# Machine-learning estimates for real and hypothetical materials (not first-principles results)

Fm-3m KBr(100) on Cmcm Sr3NbN3(100), fit 2
functional: ML-r²SCAN+rVV10
remark: this method failed a lab check
work of separation per unit area: 0.41 J/m^2

Ba2TaUN5 in #36, evaluated at temperature T = 300 K
functional: ML-r2SCAN
κ_L (isotopically pure): 4.1 W m⁻¹ K⁻¹

YMg(CN2)N(0001) slab in #160
functional: ML-r2SCAN
ΔE_ads(OOH) at the r²SCAN level: 3.70 eV

K5Pa5O17 in Pnnm, neutral K vacancy, K-rich
functional: ML-r2SCAN
E_f: 3.94 eV

TbCo2As2 in #59
functional: ML-r2SCAN
plasma frequency ω_p: 3.26 eV

K0.5Na0.5Ta0.5Nb0.5O3/SrHfO3 heterojunction, strained to BaTiO3 (001)
functional: an ML model of a dielectric-dependent hybrid with spin–orbit coupling
remark: this method failed a lab check
ΔE_v (first layer relative to the second layer): 0.40 eV

K2MgH4 in I4/mmm, Na on K's site
functional: ML-r²SCAN with HSE06 band edges
remark: further charges may be stable
(0/+) level relative to the valence band maximum: 0.68 eV

Pb3Pt electrode on amorphous SiO2
functional: ML-r2SCAN
remark: a learned potential made the glass; this method failed a lab check
WF_eff: 3.84 eV

PbF2 in #62
functional: ML-r2SCAN
B_0: 57 GPa

Zr8Sc3B3N9 in #12
functional: ML-PBEsol
predicted electronic band gap: 0.00 eV

Hf2N2S in #71, phosphorus replacing sulfur, defect formation energy minimized over growth conditions
functional: ML-r²SCAN with HSE06 band edges
remark: further charges may be stable
defect formation energy E^f for a mid-gap Fermi level: 0.51 eV

Al27Sb26N in #1
functional: ML-HSE06
heat of formation: -0.25 eV/atom